Machine-learning estimates (not simulated directly)

## MnTiWO6 (P-31c)
ML-r2SCAN+U results
ab-plane effective electron mass: 2.65 m0

## Ag₅AlF₈ (silver aluminum fluoride) (I4̄)
ML-r²SCAN results
ab-plane effective electron mass: 0.54 m0